Approximate values from a learned model for known or invented materials (not simulated directly).

Crystal, Symmetry, System, Functional, Result
Y3NiAg, C2/m, -, ML-r2SCAN, real permittivity ε′ at 633 nm -4.2
NbS2Cl2, C2/m, temp. 300 K, ML-r²SCAN+rVV10, 50% thermal conductivity accumulation frequency 50.6 cm⁻¹
GdLaS3, Pnma, -, ML-HSE06, optical birefringence 0.052
In2FeCu2Ag2Pd, P4mm, -, ML-r2SCAN, cell volume per atom 15.9 A^3/atom